# Approximate values from a learned model for possibly hypothetical materials

YMgAu4Ga2 [R-3m, no. 166]
functional: ML-r2SCAN
reflectance (450 nm): 55.6 %

BaSAl [Pnma, no. 62]
functional: ML-r2SCAN
reflectance (450 nm): 26.5 %

ScBi3Te4 [Cmmm, no. 65]
functional: ML-r2SCAN+rVV10
reflectance (450 nm): 60.2 %

MgCd2 [P6/mmm, no. 191]
functional: ML-r2SCAN
reflectance (450 nm): 82.5 %

RhIrCuAu [F-43m]
functional: ML-r2SCAN
reflectance (450 nm): 66.6 %

Ti3InO [C2]
functional: ML-r2SCAN+rVV10
reflectance (450 nm): 49.9 %

Sr4Ga3Si [P-62m, no. 189]
functional: ML-r2SCAN
reflectance (450 nm): 44.6 %

Ca4NiSn8 [Pmm2, no. 25]
functional: ML-r2SCAN
reflectance (450 nm): 54.0 %

Sc5HfAl4 [P4/mmm, no. 123]
functional: ML-r2SCAN
reflectance (450 nm): 53.9 %

Sr2Au3GaGe4 [P-4m2, no. 115]
functional: ML-r2SCAN
reflectance (450 nm): 50.5 %

Sc2Co2Si [Immm, no. 71]
functional: ML-r2SCAN
reflectance (450 nm): 49.9 %

Ba3Au3Al [C2/m]
functional: ML-r2SCAN
reflectance (450 nm): 43.8 %